Estimates, from a fitted model

# ML-estimated bulk modulus B [GPa]; ML-estimated hardness [GPa]; ML-estimated formation energy [eV/at.]; ML-estimated volume per atom [Å³]; ML-estimated Debye temperature Θ_D [kelvins]
AsMnPt | 110 3.68 -0.46 16.59 195
BaKF3 | 40 0.71 -3.67 20.4 281
CaCo0.8Ni0.2O3 [Pm-3m] | 140 7.3 -1.97 10.89 498
W5Sn0.81B2.19 | 300 16.7 -0.15 13.11 379
ZnSn$_{0.75}$Ge$_{0.25}$As$_2$ | 65 4.94 -0.23 24.5 289
Lu2Tc2O7 | 190 13.1 -2.71 11.78 449
Nb3AgC [Pm-3m] | 190 6.2 -0.26 15.32 348
AlNaPdS$_2$Se | 31 2.04 -0.98 22.5 219
Cu0.37Zn0.37Fe0.18Ni0.08Al1.99O4 | 210 15.0 -2.89 9.52 723
CaGa$_2$H$_8$ | 16 2.06 -0.13 12.76 320
La7EuO12 | 120 6.9 -3.73 17.19 356
La$_5$Mo$_{18}$O$_{28}$ | 170 9.8 -2.19 12.50 442
Ti$_{0.027}$Mg$_{0.4802}$Zn$_{0.0098}$Fe$_{0.483}$O | 160 7.2 -2.30 10.06 601
CoSb2.92Te0.08 | 100 5.3 -0.17 23.1 306
RbZrSn3SeN5 | 76 6.3 -0.52 17.70 314
Nb3In0.539Se0.4S3.6 | 100 4.97 -1.13 18.55 307